These calculated values have been blurred a little, so none is exact

approximate HSE06 predicts that one Sb atom in place of a host Si atom and an interstitial Cl atom on neighbouring sites in diamond cubic Si (Fd-3m) (remark: Sb_Si–Cl_i(+2) is lower with its parts further apart) has a binding energy evaluated at mid-gap of 0.07 eV.